Estimated by a model fitted to DFT

formula & method & work of separation [J/m²] \\
\hline
IrO₂(100) covered by Ni₂Ge(101) & ML-r2SCAN+rVV10 & 2.32 \\